Estimated by a model fitted to DFT

- hexagonal PtSn (10-11) with a trigonal Ti2O (0001) overlayer: estimated r2SCAN+rVV10 ideal work of separation 4.07 J m⁻²
- P-421c Pd4S(100) on P21/m TiS3(001): estimated r2SCAN+rVV10 (remark: this method failed a lab check: work of separation) ideal work of separation 1.31 J m⁻²